ML-r2SCAN gives Ti2As [Pnma] a predicted bandgap of 0.00 eV.

ML-r2SCAN predicts that Ni3Tl2Se2 [R-3m] has a predicted bandgap of 0.00 eV.

ML-r2SCAN gives Ni$_4$AlSi [No. 12] a predicted bandgap of 0.00 eV.

ML-r2SCAN+rVV10 predicts that Pb$_2$CdLaTe$_4$ [No. 10] has a predicted bandgap of 0.00 eV.

ML-r2SCAN+U predicts that LiSc(TeO$_3$)$_2$ [No. 143] has a predicted bandgap of 3.69 eV.

ML-r2SCAN gives Ca$_2$ZrSiO$_6$ [No. 148] a predicted bandgap of 4.71 eV.

ML-r2SCAN gives La$_2$Zn$_4$Ga$_3$ [No. 64] a predicted bandgap of 0.00 eV.

ML-r2SCAN predicts that CsCr$_2$S$_3$ [No. 166] has a predicted bandgap of 0.58 eV.